- Ca (111) deposited on CdF<sub>2</sub> (111): ML-r2SCAN+rVV10 with HSE06 band edges Schottky barrier to the conduction band -0.09 eV
- Ir (111) deposited on bixbyite-structured In<sub>2</sub>O<sub>3</sub> (110): ML-r2SCAN+rVV10 with HSE06 band edges Schottky barrier to the conduction band 0.13 eV
- In (101) deposited on BaWO<sub>4</sub> (001): ML-r2SCAN+rVV10 with HSE06 band edges Schottky barrier to the conduction band 1.84 eV
- CuPd (110) deposited on BeAl<sub>2</sub>O<sub>4</sub> (100): ML-r2SCAN+rVV10 with HSE06 band edges Schottky barrier to the conduction band 5.52 eV
- Mg (0001) deposited on Sr<sub>2</sub>TiO<sub>4</sub> (001): ML-r2SCAN+rVV10 with HSE06 band edges Schottky barrier to the conduction band -0.04 eV
- Pd (111) deposited on ZnO (10−10): ML-r2SCAN+rVV10 with HSE06 band edges Schottky barrier to the conduction band 0.67 eV
- Zn (0001) deposited on BaF<sub>2</sub> (111): ML-r2SCAN+rVV10 with HSE06 band edges Schottky barrier to the conduction band 3.26 eV
- Li (110) deposited on tetragonal zirconia-structured ZrO<sub>2</sub> (001): ML-r2SCAN+rVV10 with HSE06 band edges Schottky barrier to the conduction band 0.66 eV